Formula, Symmetry, Case, Functional, Remark, Result
Ca3Se2Te, #9, La substitutional on Ca (La(Ca)), "an ML model of the study of a defect (r2SCAN+rVV10, against HSE06's band edges)", further charges may be stable, ΔE_f of the defect at midgap under optimal growth conditions for its formation -0.1 eV
IrSbTe, #198, "Pt substitutional on Te (Pt(Te)), under the most favorable growth conditions for the defect", ML-r2SCAN with HSE06 band edges, further charges may be stable, formation energy (E_F = E_g/2) 2.3 eV
Ba3MgNb2O9, P-3m1, "Tb on Ba's site, in the growth that favours it most", ML-r2SCAN with HSE06 band edges, further charges may be stable, formation energy (E_F = E_g/2) -0.4 eV
barium tetragermanate-type BaSi4O9, #150, "B substitutional on Si (B(Si)), under the most favorable growth conditions for the defect", ML-r2SCAN with HSE06 band edges, further charges may be stable, formation energy (E_F = E_g/2) 0.4 eV
zinc(II) sulfide, #186, "Na interstitial (Na(i)), under the most favorable growth conditions for the defect", ML-r2SCAN with HSE06 band edges, further charges may be stable, formation energy (E_F = E_g/2) 1.0 eV
GaSnF5, C2/c, "interstitial Sn, in the growth that favours it most", ML-r2SCAN with HSE06 band edges, further charges may be stable, formation energy (E_F = E_g/2) 2.1 eV
RbOH·H2O, #36, "Ca substitutional on Rb (Ca(Rb)), under the most favorable growth conditions for the defect", ML-r2SCAN with HSE06 band edges, further charges may be stable, formation energy (E_F = E_g/2) 0.9 eV
Mg8TaNb3N12, #36, Zn interstitial (Zn(i)), "an ML model of the study of a defect (r2SCAN, against HSE06's band edges)", further charges may be stable, ΔE_f of the defect at midgap under optimal growth conditions for its formation 2.1 eV
BaAl4S7, #31, "Se substitutional on S (Se(S)), under the most favorable growth conditions for the defect", ML-r2SCAN with HSE06 band edges, further charges may be stable, formation energy (E_F = E_g/2) 0.1 eV
elemental silicon, #227, "Cd interstitial (Cd(i)), under the most favorable growth conditions for the defect", ML-r2SCAN with HSE06 band edges, further charges may be stable, formation energy (E_F = E_g/2) 3.5 eV
SrGa4O7, Pmn21, "C on O's site, in the growth that favours it most", ML-r2SCAN with HSE06 band edges, further charges may be stable, formation energy (E_F = E_g/2) 2.9 eV
Ba3Te2O9, P63/mmc, "F on O's site, in the growth that favours it most", ML-r2SCAN with HSE06 band edges, further charges may be stable, formation energy (E_F = E_g/2) 0.9 eV
CsDyS4, #125, "N substitutional on S (N(S)), under the most favorable growth conditions for the defect", ML-r2SCAN+rVV10 with HSE06 band edges, further charges may be stable, formation energy (E_F = E_g/2) 3.1 eV
CaAs2O4, P21/c, "As vacancy, in the growth that favours it most", ML-r2SCAN+rVV10 with HSE06 band edges, further charges may be stable, formation energy (E_F = E_g/2) 2.7 eV
Ag2PbSe2, #15, Ag vacancy (V(Ag)), "an ML model of the study of a defect (r2SCAN+rVV10, against HSE06's band edges)", further charges may be stable, ΔE_f of the defect at midgap under optimal growth conditions for its formation 0.0 eV
YBO2Se, Cmc21, "Cl on O's site, in the growth that favours it most", ML-r2SCAN with HSE06 band edges, further charges may be stable, formation energy (E_F = E_g/2) 2.5 eV
YZnPO, #166, "F substitutional on O (F(O)), under the most favorable growth conditions for the defect", ML-r2SCAN with HSE06 band edges, further charges may be stable, formation energy (E_F = E_g/2) 0.8 eV
LaAlTe3, C2/m, "La vacancy, in the growth that favours it most", ML-r2SCAN+rVV10 with HSE06 band edges, further charges may be stable, formation energy (E_F = E_g/2) 1.7 eV
MgSc2Ga2O7, #6, "N substitutional on O (N(O)), under the most favorable growth conditions for the defect", ML-r2SCAN with HSE06 band edges, further charges may be stable, formation energy (E_F = E_g/2) 2.1 eV
Zn3InGaO6, #160, "Fe substitutional on Zn (Fe(Zn)), under the most favorable growth conditions for the defect", ML-r2SCAN with HSE06 band edges, further charges may be stable, formation energy (E_F = E_g/2) -0.7 eV
Cu2Ga2TeS3, #5, "Mg substitutional on Cu (Mg(Cu)), under the most favorable growth conditions for the defect", ML-r2SCAN with HSE06 band edges, further charges may be stable, formation energy (E_F = E_g/2) 0.7 eV
Tl3MgHg2F9, #164, "F vacancy (V(F)), under the most favorable growth conditions for the defect", ML-r2SCAN with HSE06 band edges, further charges may be stable, formation energy (E_F = E_g/2) 0.5 eV
magnesium heptaboride, #74, Bi interstitial (Bi(i)), "an ML model of the study of a defect (r2SCAN, against HSE06's band edges)", further charges may be stable, ΔE_f of the defect at midgap under optimal growth conditions for its formation 6.9 eV
ScSbS3, Pnma, "interstitial Sc, in the growth that favours it most", ML-r2SCAN with HSE06 band edges, further charges may be stable, formation energy (E_F = E_g/2) 2.1 eV
InP, P63mc, "Cu on In's site, in the growth that favours it most", ML-r2SCAN+rVV10 with HSE06 band edges, further charges may be stable, formation energy (E_F = E_g/2) 1.6 eV
cubic sodium sulphide, "Fm-3m, no. 225", "Co on the Na site, growth conditions giving the lowest defect formation energy", ML-r2SCAN with HSE06 band edges, further charges may be stable, formation energy (E_F = E_g/2) 1.0 eV
MgCN2, R-3m, "Mg vacancy, in the growth that favours it most", ML-r2SCAN with HSE06 band edges, further charges may be stable, formation energy (E_F = E_g/2) 3.4 eV
Y2RuO5, #84, "antisite Ru on the Y sublattice (Ru(Y)), under the most favorable growth conditions for the defect", ML-r2SCAN with HSE06 band edges, further charges may be stable, formation energy (E_F = E_g/2) 1.8 eV
Cd3BeTe4, #121, "Nd substitutional on Cd (Nd(Cd)), under the most favorable growth conditions for the defect", ML-r2SCAN+rVV10 with HSE06 band edges, further charges may be stable, formation energy (E_F = E_g/2) 1.6 eV
alpha-germanium(IV) nitride, -, Sc substitutional on Ge (Sc(Ge)), "an ML model of the study of a defect (r2SCAN, against HSE06's band edges, with one trapped carrier's self-interaction removed)", further charges may be stable, ΔE_f of the defect at midgap under optimal growth conditions for its formation 1.9 eV
BaLu2O4, Pnma, "interstitial H, in the growth that favours it most", ML-r2SCAN with HSE06 band edges, further charges may be stable, formation energy (E_F = E_g/2) 0.7 eV
ScBi3Cl3F9, #165, "F vacancy (V(F)), under the most favorable growth conditions for the defect", ML-r2SCAN with HSE06 band edges, further charges may be stable, formation energy (E_F = E_g/2) 0.1 eV